Machine-learning estimates, not calculations

tetragonal KrF₂(112) grown on t-ZrO₂(100); surrogate r²SCAN+rVV10; work of interfacial separation 0.8 J/m2
P63/mcm Ti5Si3(10-10) on P4/nmm Ba2OTe(001); surrogate r²SCAN+rVV10 (remark: this method failed a lab check: work of separation); work of interfacial separation 0.9 J/m2
L12 ThRh₃(100) grown on cubic BaSnO₃(100); surrogate r²SCAN+rVV10 (remark: this method failed a lab check: work of separation); work of interfacial separation 3.2 J/m2
cubic RuAl(100) grown on cubic LaN(100); surrogate r²SCAN+rVV10 (remark: this method failed a lab check: work of separation); work of interfacial separation 2.7 J/m2
Cmcm Ta3N5(001) on P-3m1 AgScSe2(0001); surrogate r²SCAN+rVV10; work of interfacial separation 1.4 J/m2
Pm-3m YB6(110) on C2/m Nb2Se(001); surrogate r²SCAN+rVV10; work of interfacial separation 1.4 J/m2
hexagonal Zr(10-10) grown on orthorhombic Ni₃B(001); surrogate r²SCAN+rVV10; work of interfacial separation 5.7 J/m2
hexagonal V₂AlC(0001) grown on tetragonal SnO(001); surrogate r²SCAN+rVV10 (remark: this method failed a lab check: work of separation); work of interfacial separation 1.8 J/m2